crystal, symmetry, case, functional, result
Ac₂La₆MnNi₃N₁₆, #3, -, ML-r²SCAN, Young modulus 167 GPa
Sc₅InSn₃, #193, -, ML-r²SCAN, "minimum principal-axis bare plasma energy ħω_p,min 2.03 eV"
MgNbO₃, #161, -, ML-r²SCAN, C_abs/V of a small sphere in water (400–700 nm) 4.82 μm²/μm³
Ag₁₀Ge₃S₁₁, #2, for T = 300 K, ML-r²SCAN, LTC along the c-axis 0.37 W m-1 K-1